Surrogate-model predictions for materials that may not exist (not simulated directly).

Calculations on BiGa3(LuO3)4 (R32) with ML-r²SCAN + SOC yield a SOC-induced conduction-band spin splitting of 96 meV.